Surrogate-model predictions for possibly hypothetical materials (not first-principles results)

With ML-DFT (r2SCAN), we obtain for TlAlO3 (space group Pnma) an energy of cohesion of 4.78 eV/atom.